| compound | symmetry | functional | predicted least direct gap [eV] |
|---|---|---|---|
| O₃₈P₃₆ | P1̄ | ML-r²SCAN+rVV10 | 1.81 |
| Cs2Sr(TeO4)(TeO3) | P3m1 | ML-DFT-HSE06 | 4.19 |
| GaO₄P | Pnc2 | ML-DFT-r2SCAN | 5.15 |
| C₁₀H₉NS | P2₁ | ML-DFT-HSE06 | 3.85 |